Machine-learning estimates, not calculations

According to ML-r2SCAN+rVV10, a magnesium silicon nitride (100)/rubidium azide (101) junction has a work of separation W_sep of 0.87 J/m².